Estimates, from a fitted model

Columns: ML-estimated thermal conductivity κ [W/(m K)]; ML-estimated formation enthalpy [eV atom⁻¹]
As8AuW is 1.9 -0.02
Dy2CdSi2 is 16 -0.71
Pd3Rb2S4 is 1.9 -0.80
Ti0.8Zr0.2Te2 is 4.3 -0.83
N9SmTi6 is 4.7 -1.63
Nb2Se7Sn is 1.4 -0.70
NdN2Sn2 (I4/mmm) is 11 -0.67
CsLuO8Se2 is 1.9 -1.78
LaPtSe is 5.2 -1.52
NiV2S4 is 3.1 -0.94
Hg4S is 2.3 -0.05
CdGeP0.8As1.2 is 3.7 -0.14
Br3Cs3I2Ni is 0.49 -1.47
ordered CuTe0.5S1.5 is 1.8 -0.19
B3Cu4GdO10 (Cm, #8) is 2.7 -2.03
Cu0.55Ag0.4In0.94Al0.06Te2 is 1.5 -0.32
Cl3In is 1.7 -1.40
AlKS2 is 2.3 -1.56
Rb3Ga3Ge7Se20 is 0.67 -0.67
KCuN2O6 is 1.6 -0.74
Bi0.7Sb0.3 is 10 -0.01
LiGa3S5 is 3.4 -1.08
Zr0.67Ti0.33CoSb (F-43m, #216) is 12 -0.74
Zr1.12Ir0.196Bi0.784Sb0.9 is 4.9 -0.68